Values estimated by a neural network for real and hypothetical materials (not simulated directly)

- Th3As4 [I-43d]: ML-DFT (r2SCAN) maximum e33 over all directions 0.4 C m⁻²